Machine-learning estimates, not calculations

Calculations on cubic RuAl(111)/monoclinic XeF₃(101̄) with estimated r2SCAN+rVV10 (remark: this method failed a lab check: work of separation) yield an ideal work of separation of 5.27 J/m².
With estimated r2SCAN+rVV10, we obtain for Imma MgB7(010) on Pm-3m BaSnO3(110) an ideal work of separation of 3.32 J/m².
With estimated r2SCAN+rVV10, we obtain for tetragonal Co₂B(101)/zircon-type GdVO₄(110) (remark: this method failed a lab check: work of separation) an ideal work of separation of 1.25 J/m².
With estimated r2SCAN+rVV10, we obtain for cubic RuAl(111)/hexagonal MoC(101̄0) an ideal work of separation of 4.83 J/m².
With estimated r2SCAN+rVV10, we obtain for Pa-3 PdSb2(100) on P4/mmm MnGa(001) an ideal work of separation of 2.36 J/m².
With estimated r2SCAN+rVV10, we obtain for R-3m Ca2Pt3O8(0001) on P-3m1 CaMg2N2(0001) an ideal work of separation of 1.4 J/m².
With estimated r2SCAN+rVV10, we obtain for Pm-3m TbMg(100) on P-3m1 AgScSe2(10-14) (remark: this method failed a lab check: work of separation) an ideal work of separation of 2.21 J/m².
With estimated r2SCAN+rVV10, we obtain for rhombohedral IrF₃(011̄2)/tetragonal Ag₂BaGeS₄(110) an ideal work of separation of 1.56 J/m².